ML-r²SCAN+rVV10 with HSE06 band edges gives a rhodium(111)/yttrium tantalate (010) stack an n-type Schottky barrier height of 1.5 eV. ML-r²SCAN+rVV10 gives triclinic MnH20RuC16N8O12 in P-1 a formation energy per atom of -0.5 eV atom⁻¹. ML-r²SCAN+rVV10 predicts that Fm-3m MgO(100) on I-42d ZnSnP2(110), fit 2 (remark: this method failed a lab check) has an interfacial work of separation of 0.4 J m-2. ML-r2SCAN meta-GGA predicts that Cd2SeTe(110) contacted by ScIr2 has a γ_int of 0.4 J m-2. ML-r²SCAN+rVV10 with HSE06 band edges gives a vanadium(110)/lead tungstate (101) stack an n-type Schottky barrier height of 1.2 eV. ML-HSE06 hybrid DFT predicts that amorphous Al14.4Si10.9Ta6.7Y3.2O64.9 (remark: a learned potential made the glass) has a predicted energy gap including band tails of 5.2 eV. ML-r²SCAN+rVV10 with HSE06 band edges predicts that a lithium antisite on the neptunium site in monoclinic Np2AgLi3S6 in C2/m (in the growth regime where the defect forms most readily) (remark: further charges may be stable) has a defect formation energy E^f for a mid-gap Fermi level of 1.1 eV. ML-HSE06 hybrid DFT predicts that monoclinic ordered Rb0.5Na1.5Ga2Te3 in C2/m has a predicted energy band gap of 1.7 eV. ML-r²SCAN+U predicts that triclinic Rb2BaY2P4O16 in P-1 has a predicted energy band gap of 5.4 eV. ML-r2SCAN meta-GGA gives hexagonal ZrN in P-6m2 an average linear thermal expansion coefficient at 300 K of 6 ppm/°C. ML-HSE06 hybrid DFT gives arsenic on the sulfur site in rhombohedral ordered MgSe0.5S0.5 in R-3m (remark: further charges may be stable) a transition level ε(−/0) measured from the VBM of 0.9 eV. ML-r2SCAN meta-GGA gives the (001) face of tetragonal ScY2P3 in I4/mmm a WF of 4.1 eV.